Estimates, from a fitted model

# ML-estimated formation enthalpy [eV/atom]; ML-estimated shear modulus [GPa]; ML-estimated bulk modulus [GPa]; ML-estimated Debye temperature θ_D [K]; ML-estimated thermal conductivity [W/(m K)]
tetragonal NBr [I4/mmm, #139]: 0.23 4.4 7.7 117 2.08
Eu2Fe3C3O12: -2.07 41 103 402 3.03
Cr11Zr9: -0.04 38 118 315 5.4
ordered Hf0.25Ti0.75O2: -3.39 90 178 567 3.07
EuBr2: -2.38 12 28.8 162 1.02
Sb0.4Bi1.6O3: -1.27 28 52 229 1.05
Fe2Se: -0.20 29 79 259 4.53
Ga3Mn5: -0.19 60 112 401 9.2
TlBiF4: -2.20 18 45.7 190 0.60
DySCl: -2.47 21 42.4 227 1.96
Al5Ga6N11: -1.16 120 205 730 41.7
Zr5Al2C3: -0.84 100 140 541 22.6
Na3TbCl6: -2.32 11 20.9 230 1.08
LuS2: -1.87 49 93 288 2.76
K6Mn3CuCl20: -1.56 7.3 15.3 182 0.91
As2PtS7: -0.21 17 25.6 230 6.0
HfAl0.7Zn2.3: -0.36 64 108 330 30.0
Cd(MnSn)6: -0.05 43 67 296 7.5
FeSiRh2: -0.59 80 242 376 31.7
Zn3Ni: -0.23 47 114 355 98
ZrBr2: -1.54 20 33.1 215 4.42
hexagonal Ti5Pb3 [P63/mcm, #193]: -0.28 35 94 219 2.92
CsMg3Br6Cl: -1.93 9 17.5 169 0.63
Ho5Li3: -0.02 13 29.8 178 10.3
Zn2AgAsO5: -1.46 29 97 320 2.34
AlCoPd2: -0.50 61 172 335 53
CsAuCl4: -1.09 4.9 12.1 111 0.69
Nb6Ni7: -0.24 78 214 378 14.2
Mn3(NbO4)2: -2.54 57 150 462 2.69
Pd3Al: -0.67 59 173 325 44.2
Na1.8LiAlAg0.2F6: -3.33 28 55 455 1.87
Rb2ReI6: -0.83 6.1 13.1 102 0.59